Learned estimates of DFT results.

ML-r2SCAN+rVV10 with HSE06 band edges gives a gadolinium scandate (110)/barium stannate (110) stack (remark: 4f levels left out) a valence band offset ΔE$_{v}$ (positive if lower in the substrate) of 0.40 eV.
ML-HSE06 with spin–orbit coupling predicts that Si0.71875Ge0.28125/Si0.5Ge0.5 on Si0.875Ge0.125(001) (remark: this method failed a lab check) has a valence band offset ΔE$_{v}$ (positive if lower in the second layer) of -0.23 eV.
ML-DFT (r2SCAN) predicts that Sn3WS6 in Amm2 has a predicted bandgap of 0.78 eV.
ML-r2SCAN+rVV10 predicts that Bi$_{2}$CdMg$_{3}$Sb$_{6}$Te$_{16}$ in No. 12 has an effective mass of electrons of 0.222 m0.
ML-r2SCAN on a learned potential's paths predicts that interstitial nitrogen (N$_\text{i}$) diffusion in epsilon-Ni$_{3}$N (path: the easiest) has an activation barrier for hopping of 1.51 eV.
ML-r2SCAN+rVV10 with HSE06 band edges predicts that YNi$_{2}$(111) on top of zinc telluride (110) (remark: this method failed a lab check) has an n-type Schottky barrier height of 0.90 eV.
ML-r2SCAN with HSE06's shift predicts that amorphous Hf85Si13Au2 oxide (remark: a learned potential made the glass; this method failed a lab check) has a predicted Tauc gap energy E$_{T}$ of 5.27 eV.
ML-DFT (r2SCAN) gives the Au host with Mn solute at T = 600 K a segregation free energy at grain boundaries (ΔF$_{seg}$) of -0.05 eV.